Learned estimates of DFT results for possibly hypothetical materials (not calculations):

ML-r²SCAN+rVV10 predicts that Fe(110) on MgSiN2(100) (β-NaFeO2 structure) (remark: this method failed a lab check) has a work of separation of 2.59 J/m².

ML-r²SCAN+rVV10 with HSE06 band edges gives a film of tetragonal HfO₂(101) on SnO₂(100) a valence offset (film less substrate) of 0.15 eV.

ML-GGA-PBEsol gives GdZrAs (P2) a resistivity at 300 K of 70 μΩ cm.

ML-DD-RSH-CAM gives substitutional magnesium on the lithium site (Mg_Li) in Li₂ZnGe₅ (I-42d) (remark: further charges may be stable) a transition level above valence band (+1/0) of 0.66 eV.

ML-r²SCAN predicts that Ba₅B₄O₁₀Cl₂ (P31m) has a static dielectric constant of 9.5.

ML-r²SCAN+rVV10 gives the (010) surface of CsSi6N8 (Immm) a surface energy of 1.18 J/m².

ML-HSE06+D3 gives Na₃SiSn₂As₅ (P312) an estimated band gap of 1.06 eV.

ML-r²SCAN+U predicts that a neutral missing oxygen atom (V_O) in BaMnO₃ (barium manganite) (R-3m) (O-rich) has a formation energy of 3.04 eV.